Estimated by a model fitted to DFT

compound	space group	system	theory	remark	result
monoclinic ZrO2	P21/c	Ga on Zr's site next to interstitial O	ML-DFT-HSE06	shallow levels aren't counted	transition level below conduction band (-1/-3) 2.51 eV
diamond cubic Si	-	sulfur on a lattice site complexed with sodium at an interstitial site	ML-predicted DFT-HSE06	shallow levels aren't counted	transition level below conduction band (+2/+1) 1.05 eV
α-Al2O3	R-3c	Ag on Al's site next to C on O's site	ML-predicted DFT-HSE06	shallow levels aren't counted	transition level below conduction band (+1/0) 5.19 eV
monoclinic HfO$_{2}$	-	indium at the hafnium position complexed with molybdenum at the hafnium position	estimated DFT-HSE06	shallow levels aren't counted	transition level below conduction band (+2/+1) 5.54 eV